Task: estimate the ML-r2SCAN result for CaCo2Si2 [I4/mmm].
Answer: plasma frequency 4.1 eV

Task: estimate the ML-r2SCAN result for BaBi2Ni2 [I4/mmm].
Answer: plasma frequency 4.0 eV

Q: What does ML-r2SCAN+rVV10 give for Cu2Te6V [C2/m]?
A: The plasma frequency is 2.4 eV.

Task: estimate the ML-r2SCAN result for GePtV2 [P4/mmm].
Answer: plasma frequency 4.0 eV

Task: estimate the ML-r2SCAN result for Na7Cr8Se16 [C2/m].
Answer: plasma frequency 0.8 eV

Q: What does ML-r2SCAN give for BaMoRh6V6 [P4/mmm]?
A: The plasma frequency is 3.3 eV.

Q: What does ML-r2SCAN give for BaInPb [Cmmm]?
A: The plasma frequency is 3.3 eV.

Q: What does ML-r2SCAN give for RuTe2Zr6 [P-62m]?
A: The plasma frequency is 3.3 eV.

Task: estimate the ML-r2SCAN result for Sr2Mg12InHg4 [Fmmm].
Answer: plasma frequency 4.4 eV

Task: estimate the ML-r2SCAN result for Ca2LaSn [P4/mmm].
Answer: plasma frequency 2.8 eV

Task: estimate the ML-r2SCAN+rVV10 result for Ba4LaMn2Ni5Rh2 [P4/mmm].
Answer: plasma frequency 2.1 eV

Q: What does ML-r2SCAN give for Mn2ZrPd [Cmcm]?
A: The plasma frequency is 2.6 eV.

Q: What does ML-r2SCAN give for Ta3Zn5 [Immm]?
A: The plasma frequency is 4.0 eV.

Q: What does ML-r2SCAN give for V2PtZn3 [P4/mmm]?
A: The plasma frequency is 3.5 eV.

Q: What does ML-r2SCAN, from the Fermi surface give for Zr10BeFeSiGe6 [I-4m2]?
A: The mean plasma frequency is 2.0 eV.

Task: estimate the ML-r2SCAN result for LaZnRhP2 [I-4m2].
Answer: plasma frequency 3.4 eV

Q: What does ML-r2SCAN give for Ni5Pd3 [P4/mmm]?
A: The plasma frequency is 6.3 eV.

Task: estimate the ML-r2SCAN result for Al3Cr2Fe3 [Immm].
Answer: plasma frequency 2.2 eV

Q: What does ML-r2SCAN give for In4Pd4Ta [I4/mmm]?
A: The plasma frequency is 4.3 eV.

Q: What does ML-r2SCAN give for AgAs2Mg2Ni [Pm]?
A: The plasma frequency is 3.2 eV.

Task: estimate the ML-r2SCAN, from the Fermi surface result for As2CaGa2Rh6Sr [Cm].
Answer: mean plasma frequency 3.5 eV

Q: What does ML-r2SCAN+rVV10 give for Y7SbTe4AsP [P4/mmm]?
A: The plasma frequency is 3.8 eV.

Task: estimate the ML-r2SCAN result for Y3Ti3Se2 [Pm-3n].
Answer: plasma frequency 2.1 eV

Task: estimate the ML-r2SCAN result for ScSn4V6 [R-3m].
Answer: plasma frequency 2.0 eV